Neural-network predictions for known or invented materials (not calculations):

Calculations on the interface between AlLaO$_3$ and 1L-MoSe$_2$ with ML-r2SCAN with hybrid band edges (remark: a learned potential made the glass; this method failed a lab check) yield an electron barrier of 2.95 eV.

With ML-r2SCAN with hybrid band edges, we obtain for the interface between Ti$_{0.8}$Al$_{0.2}$O$_{1.9}$ and 4H-SiC (remark: a learned potential made the glass; this method failed a lab check) an electron barrier of -0.31 eV.